Crystal; Space group; Theory; Atomisation energy per atom [eV per atom]
Mg₄Se₃S; P4̄m2; ML-r2SCAN+rVV10; 3.8